Surrogate-model predictions

{"compound": "wurtzite gallium mononitride", "space_group": "P63mc", "system": "W incorporated on the Ga sublattice complexed with Hf incorporated on the Ga sublattice (WGa–HfGa)", "method": "ML-estimated HSE06", "remark": "shallow levels aren't counted", "transition level ε(+2/+1) measured from the VBM [eV]": 2.42}
{"compound": "rutile SnO2", "space_group": "P42/mnm", "system": "Sc on Sn's site next to interstitial Fe", "method": "ML-estimated HSE06", "remark": "shallow levels aren't counted", "transition level ε(+2/+1) measured from the VBM [eV]": 1.35}
{"compound": "cubic calcium difluoride", "system": "Na incorporated on the Ca sublattice complexed with Mn incorporated on the Ca sublattice (NaCa–MnCa)", "method": "ML-estimated HSE06", "remark": "shallow levels aren't counted", "transition level ε(+1/0) measured from the VBM [eV]": 2.05}
{"compound": "alpha-quartz germanium(IV) oxide", "space_group": "P3121", "system": "Y incorporated on the Ge sublattice complexed with Ti incorporated on the Ge sublattice (YGe–TiGe)", "method": "ML-HSE06", "remark": "shallow levels aren't counted", "transition level ε(+1/0) measured from the VBM [eV]": 1.32}
{"compound": "diamond cubic elemental silicon", "space_group": "Fd-3m", "system": "Fe interstitial complexed with a substitutional Be impurity (Fe_i–Be_Si)", "method": "ML-estimated HSE06", "remark": "shallow levels aren't counted", "transition level ε(0/−1) measured from the VBM [eV]": 0.36}
{"compound": "bixbyite diindium trioxide", "space_group": "Ia-3", "system": "Se incorporated on the O sublattice complexed with Mn incorporated on the In sublattice (SeO–MnIn)", "method": "surrogate HSE06", "remark": "shallow levels aren't counted", "transition level ε(+4/+2) measured from the VBM [eV]": 0.6}
{"compound": "zinc telluride", "space_group": "F-43m", "system": "Mo incorporated on the Zn sublattice complexed with Al incorporated on the Zn sublattice (MoZn–AlZn)", "method": "surrogate HSE06", "remark": "shallow levels aren't counted", "transition level ε(+2/+1) measured from the VBM [eV]": 0.36}
{"compound": "cubic Y2O3", "space_group": "Ia-3", "system": "C on O's site next to C on O's site", "method": "surrogate HSE06", "remark": "shallow levels aren't counted", "transition level ε(+6/+4) measured from the VBM [eV]": 1.76}
{"compound": "beta-trisilicon tetranitride", "space_group": "P63/m", "system": "Y incorporated on the Si sublattice complexed with Se incorporated on the N sublattice (YSi–SeN)", "method": "ML-predicted HSE06", "remark": "shallow levels aren't counted", "transition level ε(0/−2) measured from the VBM [eV]": 5.12}
{"compound": "ordered Hf0.5Zr0.5O2", "space_group": "Pc", "system": "Cu interstitial complexed with an O-on-Zr antisite defect (Cu_i–O_Zr), an ordered alloy", "method": "ML-HSE06", "remark": "shallow levels aren't counted", "transition level ε(0/−1) measured from the VBM [eV]": 3.05}
{"compound": "α-aluminum(III) oxide", "system": "Cl incorporated on the O sublattice complexed with As incorporated on the Al sublattice (ClO–AsAl)", "method": "ML-estimated HSE06", "remark": "shallow levels aren't counted", "transition level ε(−2/−3) measured from the VBM [eV]": 7.81}
{"compound": "monoclinic zirconium(IV) oxide", "space_group": "P21/c", "system": "S incorporated on the O sublattice complexed with La incorporated on the Zr sublattice (SO–LaZr)", "method": "ML-estimated HSE06", "remark": "shallow levels aren't counted", "transition level ε(+3/+1) measured from the VBM [eV]": 1.6}
{"compound": "A-lanthanum sesquioxide", "system": "Si incorporated on the O sublattice complexed with C incorporated on the O sublattice (SiO–CO)", "method": "ML-HSE06", "remark": "shallow levels aren't counted", "transition level ε(+8/+6) measured from the VBM [eV]": 1.5}
{"compound": "rhombohedral lanthanum aluminium oxide", "system": "Mn incorporated on the Al sublattice complexed with Ag incorporated on the La sublattice (MnAl–AgLa)", "method": "ML-HSE06", "remark": "shallow levels aren't counted", "transition level ε(+1/0) measured from the VBM [eV]": 0.77}
{"compound": "hexagonal boron nitride", "system": "Cl interstitial complexed with Sc incorporated on the B sublattice (Cl_i–Sc_B)", "method": "ML-HSE06", "remark": "shallow levels aren't counted", "transition level ε(+1/−1) measured from the VBM [eV]": 3.25}
{"compound": "monoclinic gallium sesquioxide", "system": "Cl interstitial complexed with Be incorporated on the Ga sublattice (Cl_i–Be_Ga)", "method": "surrogate HSE06", "remark": "shallow levels aren't counted", "transition level ε(0/−1) measured from the VBM [eV]": 3.4}
{"compound": "zinc-blende InP", "space_group": "F-43m", "system": "Si on P's site next to Zn on In's site", "method": "ML-predicted HSE06", "remark": "shallow levels aren't counted", "transition level ε(+2/+1) measured from the VBM [eV]": 0.08}
{"compound": "wurtzite zinc monoxide", "system": "Te incorporated on the O sublattice complexed with S incorporated on the O sublattice (TeO–SO)", "method": "ML-HSE06", "remark": "shallow levels aren't counted", "transition level ε(+1/0) measured from the VBM [eV]": 0.75}
{"compound": "2H-WS2", "space_group": "P63/mmc", "system": "Re on W's site next to Sr on W's site", "method": "surrogate HSE06", "remark": "shallow levels aren't counted", "transition level ε(0/−1) measured from the VBM [eV]": 0.33}
{"compound": "2H-aluminium nitride", "system": "Li interstitial complexed with S incorporated on the N sublattice (Li_i–S_N)", "method": "ML-estimated HSE06", "remark": "shallow levels aren't counted", "transition level ε(+1/0) measured from the VBM [eV]": 4.73}
{"compound": "diamond-cubic germanium", "space_group": "Fd-3m", "system": "vanadium interstitial complexed with a F interstitial", "method": "surrogate HSE06", "remark": "shallow levels aren't counted", "transition level ε(+1/0) measured from the VBM [eV]": 0.45}
{"compound": "cubic ceria", "system": "complex of an interstitial Mn atom and Ag at the Ce position", "method": "ML-HSE06", "remark": "shallow levels aren't counted", "transition level ε(+4/+3) measured from the VBM [eV]": 0.54}
{"compound": "ferroelectric orthorhombic hafnium(IV) oxide", "system": "Cr interstitial complexed with a C interstitial (Cr_i–C_i)", "method": "surrogate HSE06", "remark": "shallow levels aren't counted", "transition level ε(+5/+2) measured from the VBM [eV]": 2.73}
{"compound": "C", "space_group": "Fd-3m", "system": "O on C's site next to Sb on C's site", "method": "ML-predicted HSE06", "remark": "shallow levels aren't counted", "transition level ε(0/−1) measured from the VBM [eV]": 3.58}
{"compound": "α-SnO", "space_group": "P4/nmm", "system": "N on O's site next to Si on Sn's site", "method": "ML-predicted HSE06", "remark": "shallow levels aren't counted", "transition level ε(0/−1) measured from the VBM [eV]": 0.28}
{"compound": "MgO", "space_group": "Fm-3m", "system": "B on Mg's site next to Hf on Mg's site", "method": "estimated HSE06", "remark": "shallow levels aren't counted", "transition level ε(−1/−2) measured from the VBM [eV]": 6.41}
{"compound": "4H-carborundum", "space_group": "P63mc", "system": "vanadium incorporated on the Si sublattice complexed with Se incorporated on the Si sublattice", "method": "estimated HSE06", "remark": "shallow levels aren't counted", "transition level ε(+1/0) measured from the VBM [eV]": 2.22}
{"compound": "α-quartz SiO2", "space_group": "P3221", "system": "Ca on Si's site next to Ge on Si's site", "method": "surrogate HSE06", "remark": "shallow levels aren't counted", "transition level ε(0/−1) measured from the VBM [eV]": 2.53}
{"compound": "wurtzite BeO", "space_group": "P63mc", "system": "Ge on Be's site next to Mg on Be's site", "method": "ML-HSE06", "remark": "shallow levels aren't counted", "transition level ε(+2/0) measured from the VBM [eV]": 4.99}
{"compound": "2H-moly disulfide", "system": "Mo vacancy complexed with Ga incorporated on the Mo sublattice (VMo–GaMo)", "method": "ML-predicted HSE06", "remark": "shallow levels aren't counted", "transition level ε(0/−1) measured from the VBM [eV]": 0.29}
{"compound": "zircon (ZrSiO4)", "system": "Y incorporated on the Si sublattice complexed with Ag incorporated on the Zr sublattice (YSi–AgZr)", "method": "ML-predicted HSE06", "remark": "shallow levels aren't counted", "transition level ε(−1/−2) measured from the VBM [eV]": 1.54}
{"compound": "tetragonal SrTiO3", "space_group": "I4/mcm", "system": "Si on O's site next to interstitial C", "method": "surrogate HSE06", "remark": "shallow levels aren't counted", "transition level ε(0/−2) measured from the VBM [eV]": 2.98}